Estimates from a network trained on simulations for real and hypothetical materials (not first-principles results).

With ML-r2SCAN, we obtain for CuFeTa4 (P4/mcc) a Drude plasma frequency of 2.59 eV.
Calculations on Mo2Np2Rb2KP3O18 (P-1) with ML-r²SCAN+U yield a predicted bandgap energy of 1.32 eV.
Calculations on a film of NiGe on InGaAs2 (110) with ML-r2SCAN yield an interfacial energy γ of 1.00 J m⁻².
With ML-r2SCAN, we obtain for Mn at infinite dilution in α-chromium a solution energy E_sol (elemental solute reference) of 0.26 eV.
With ML-r²SCAN+U, we obtain for Co2Nb3TaCa2O14(113) (P-1) (from the bulk band edges) an ionization potential (IP) of 6.74 eV.
Calculations on Mg9Ge5(10-10) (P63/m) with ML-r2SCAN yield an E_vac − E_F of 3.77 eV.
With ML-r2SCAN, we obtain for a film of ZrIr2 on Ga2AsSb (001) an interfacial energy γ of 0.74 J m⁻².
With ML-r2SCAN, we obtain for the (001) surface of BaMg2O3 (Immm) an ionization potential (IP) of 3.65 eV.
Calculations on the (101) surface of YInTe3 (Ama2) (from the bulk band edges) with ML-HSE06 yield an ionization potential (IP) of 5.58 eV.
Calculations on Cu3Zn3Ti2Ta (P6/mmm) with ML-r2SCAN yield a bulk elastic modulus of 146 GPa.
With ML-PBEsol + spin-orbit coupling, we obtain for GaSe2 (P42/mnm) a room-temperature resistivity of 52 μΩ-cm.
Calculations on the GeTe (11-20) (R3m)/MgTe (10-10) (P63mc) interface with ML-r²SCAN+rVV10 with HSE06 band edges yield a valence band offset E_v(GeTe) − E_v(MgTe) of 1.17 eV.